{"formula": "(111) cubic Pt2Mo2O7 surface", "sg": "Fd-3m", "xc": "an ML model of the study of adsorption in HSE06+D4 (starting from r2SCAN's structures)", "HSE06+D4 adsorption energy of nitrogen [eV]": -0.05}
{"formula": "(110) cubic GaCdNi2 surface", "sg": "Fm-3m", "xc": "ML-RPBE", "RPBE adsorption energy of CH3 [eV]": 1.09}
{"formula": "(100) orthorhombic RhNi14Cu14Ba surface", "sg": "Amm2", "xc": "ML-RPBE", "E_ads(H) from RPBE [eV]": -0.46}
{"formula": "(110) orthorhombic PtNb6Ta5 surface", "sg": "Immm", "xc": "ML-RPBE", "E_ads(H) from RPBE [eV]": -0.85}
{"formula": "(110) cubic cobalt distannide surface", "sg": "Fm-3m", "xc": "an ML model of the study of adsorption in HSE06 (starting from r2SCAN's structures)", "HSE06-calculated sulfur adsorption energy ΔE_S [eV]": -1.17}
{"formula": "Sr2Au5Zn5", "sg": "Pmmm", "case": "(021) surface", "xc": "an ML model of the study of adsorption in HSE06+D4 (starting from r2SCAN's structures)", "CO adsorption energy (HSE06+D4) [eV]": -0.69}
{"formula": "Ba5Al11", "sg": "P4mm", "case": "(114) surface", "xc": "ML-DFT-r2SCAN", "DFT-r2SCAN CO adsorption energy [eV]": -1.27}
{"formula": "(113) tetragonal Au6CrMg surface", "sg": "P4/mmm", "xc": "an ML model of the study of adsorption in HSE06+D4 (starting from r2SCAN's structures)", "HSE06+D4 adsorption energy of chlorine [eV]": -1.30}
{"formula": "(10-14) hexagonal ZnPrGe surface", "sg": "P63/mmc", "xc": "ML-RPBE", "E_ads(O) from RPBE [eV]": -1.79}
{"formula": "Rh17N15", "sg": "Pm-3m", "case": "(111) surface", "xc": "ML-RPBE", "RPBE adsorption energy of OH [eV]": 0.12}
{"formula": "(111) cubic Co8Mn3VSi4 surface", "sg": "Pm-3m", "xc": "an ML model of the study of adsorption in HSE06+D4 (starting from r2SCAN's structures)", "HSE06+D4 adsorption energy of carbon [eV]": 1.36}
{"formula": "(110) tetragonal Zn2PdLa3 surface", "sg": "P4/mmm", "xc": "an ML model of the study of adsorption in HSE06+D4 (starting from r2SCAN+rVV10's structures)", "HSE06+D4 adsorption energy of oxygen [eV]": -2.49}
{"formula": "(001) monoclinic V6GeC3 surface", "sg": "P21/m", "xc": "ML-RPBE", "E_ads(N) from RPBE [eV]": -1.99}
{"formula": "(10-12) trigonal Ti2CaN3 surface", "sg": "P-3m1", "xc": "ML-DFT-r2SCAN", "DFT-r2SCAN OH adsorption energy [eV]": -1.40}
{"formula": "(11-21) hexagonal Au2Ni3La surface", "sg": "P6/mmm", "xc": "ML-RPBE", "E_ads(H) from RPBE [eV]": -0.60}
{"formula": "(111) monoclinic Cd3Zr14Sr4Si12C7 surface", "sg": "P2", "xc": "ML-BEEF-vdW, on RPBE's structures", "energy of adsorption E_ad of hydrogen at the BEEF-vdW level [eV]": -0.82}
{"formula": "(100) monoclinic Ga2CuAgTe2S2 surface", "sg": "C2", "xc": "ML-RPBE", "E_ads(H) from RPBE [eV]": 0.69}
{"formula": "Ni5Cu7", "sg": "C2/m", "case": "(111) surface", "xc": "an ML model of the study of adsorption in HSE06+D4 (starting from r2SCAN's structures)", "HSE06+D4 adsorption energy of sulfur [eV]": -2.06}
{"formula": "(10-10) hexagonal Sc3La10S3 surface", "sg": "P-62m", "xc": "ML-DFT-r2SCAN", "adsorption energy E_ads of Cl at the r2SCAN level [eV]": -3.42}
{"formula": "(21-31) hexagonal W8Fe8GaAl3 surface", "sg": "P63/m", "xc": "ML-DFT-r2SCAN", "adsorption energy E_ads of N at the r2SCAN level [eV]": -2.08}
{"formula": "(10-1) monoclinic RhV2Ge surface", "sg": "P21/m", "xc": "an ML model of the study of adsorption in HSE06 (starting from r2SCAN's structures)", "E_ads of CO (HSE06) [eV]": -1.93}
{"formula": "(101) tetragonal Al6IrSr surface", "sg": "P4/mmm", "xc": "ML-RPBE", "E_ads(C) from RPBE [eV]": 2.62}
{"formula": "(111) orthorhombic Ni2WIn surface", "sg": "Amm2", "xc": "ML-BEEF-vdW, on RPBE's structures", "energy of adsorption E_ad of hydrogen at the BEEF-vdW level [eV]": -0.63}
{"formula": "(11-2) monoclinic Ta5Sb3C surface", "sg": "C2", "xc": "ML-BEEF-vdW, on RPBE's structures", "energy of adsorption E_ad of hydrogen at the BEEF-vdW level [eV]": -0.80}
{"formula": "(011) monoclinic NiCa2P6O18 surface", "sg": "P21", "xc": "an ML model of the study of adsorption in HSE06 (starting from r2SCAN's structures)", "E_ads of OH (HSE06) [eV]": 1.56}
{"formula": "(100) orthorhombic titanium orthosilicate surface", "sg": "Cmmm", "xc": "ML-RPBE", "E_ads(O) from RPBE [eV]": 3.29}
{"formula": "(11-1) monoclinic Zn3Nd2B6 surface", "sg": "C2/c", "xc": "ML-RPBE", "E_ads(N) from RPBE [eV]": -0.82}
{"formula": "(131) orthorhombic Zn2CuPr surface", "sg": "Cmmm", "xc": "ML-RPBE", "E_ads(N) from RPBE [eV]": -0.63}
{"formula": "OsPd2", "sg": "Fd-3m", "case": "(111) surface", "xc": "ML-DFT-r2SCAN", "DFT-r2SCAN H2O adsorption energy [eV]": -0.57}
{"formula": "(0001) rhombohedral InGeO surface", "sg": "R-3m", "xc": "an ML model of the study of adsorption in HSE06+D4 (starting from r2SCAN+rVV10's structures)", "HSE06+D4 adsorption energy of oxygen [eV]": 2.26}
{"formula": "(10-10) rhombohedral Ti5Mn2Be3N10 surface", "sg": "R32", "xc": "ML-DFT-r2SCAN", "DFT-r2SCAN OH adsorption energy [eV]": -1.22}
{"formula": "In6Se3S2", "sg": "R-3m", "case": "(01-18) surface", "xc": "ML-DFT-r2SCAN", "adsorption energy E_ads of N at the r2SCAN level [eV]": 1.48}